Learned estimates of DFT results for materials that may not exist (not first-principles results)

ML-r2SCAN, from the Fermi surface run on Au4PdGa3Li3 [I-42m, tetragonal] finished: mean plasma energy ħω_p = 6.03 eV
ML-DFT-r2SCAN run on CuGe2As3 [Cc, monoclinic], (001) surface finished: ΔE_ads(H2O) at the r²SCAN level = -0.56 eV
ML-r2SCAN+rVV10 run on C15H13MnN2O4 [P3, trigonal] finished: effective mass (holes) = 25.6 m_e
ML-r2SCAN+rVV10 with HSE06 band edges run on TaSb2(20-1) on YOF(0001) (remark: this method failed a lab check) finished: Φ_Bn = 3.67 eV
ML-r2SCAN+rVV10 run on rhombohedral BaTiO3(11-20)/NaCl(100) junction (remark: this method failed a lab check) finished: work of separation W_sep = 0.54 J/m²
ML-DFT-r2SCAN run on Mn4MoTi5C2Br2 [R-3m, rhombohedral] finished: incompressibility = 91 GPa
ML-DFT-r2SCAN run on Ni8Pd3Pt9 [I4/mmm], (112) surface finished: γ_surf = 1.96 J/m²
ML-r2SCAN+rVV10 run on amorphous Hf89Sc7Al4 oxynitride with 6% N (remark: a learned potential made the glass) finished: density (d) = 9.10 g/cm^3
ML-DD-RSH-CAM run on Sn2SiAs3 [C2/m, monoclinic], P_{As} (remark: further charges may be stable) finished: donor level (0/+) above E_v = 0.01 eV
ML-r2SCAN+rVV10 run on amorphous Se76Bi24 oxide (remark: a learned potential made the glass) finished: elastic modulus (E) = 39.2 GPa
ML-DFT-r2SCAN run on amorphous Al0.71Si0.29O1.116N0.352 (remark: a learned potential made the glass) finished: estimated band gap including tail states = 3.41 eV
ML-DFT-HSE06 run on LTA-type zeolite silica, O_{i} (remark: further charges may be stable) finished: donor level (0/+) above E_v = 0.82 eV